Estimates for ideal, clean interfaces

When the Cu3Au(110)/YPt2(110) interface is calculated with estimated r2SCAN+rVV10, the ideal work of separation is 3.6 J/m^2.
When the Ag(111)/LaRu2(110) interface is calculated with estimated r2SCAN+rVV10, the ideal work of separation is 2.4 J/m^2.
We ran estimated r2SCAN+rVV10 on P6/mmm HfB2(11-20) on Pnma MoO3(100) (remark: this method failed a lab check: work of separation) and found that its ideal work of separation is 2.8 J/m^2.
We ran estimated r2SCAN+rVV10 on the Co2Al9(011)/BaBiO3(001) interface (remark: this method failed a lab check: work of separation) and found that its ideal work of separation is 2.8 J/m^2.
We ran estimated r2SCAN+rVV10 on P42/mnm RuO2(100) on Fm-3m Au(111) and found that its ideal work of separation is 0.9 J/m^2.
We ran estimated r2SCAN+rVV10 on F-43m ScPtSb(110) on F-43m BP(110) and found that its ideal work of separation is 1.9 J/m^2.
When P-3m1 Rb2PtC2(10-10) on R-3c NaNO3(10-14) is calculated with estimated r2SCAN+rVV10, the ideal work of separation is 0.4 J/m^2.
When the LaCuO3(01-12)/GdScO3(100) interface is calculated with estimated r2SCAN+rVV10 (remark: this method failed a lab check: work of separation), the ideal work of separation is 2.4 J/m^2.
When the Zn(0001)/RbTmO2(10-11) interface is calculated with estimated r2SCAN+rVV10 (remark: this method failed a lab check: work of separation), the ideal work of separation is 0.4 J/m^2.
We ran estimated r2SCAN+rVV10 on the V(111)/Ti6O(0001) interface and found that its ideal work of separation is 4.4 J/m^2.
We ran estimated r2SCAN+rVV10 on the Lu2Ti2O7(100)/BaSe3(001) interface and found that its ideal work of separation is 0.8 J/m^2.
We ran estimated r2SCAN+rVV10 on P4/mbm Hf3Si2(100) on Im-3m Ta(110) and found that its ideal work of separation is 3.8 J/m^2.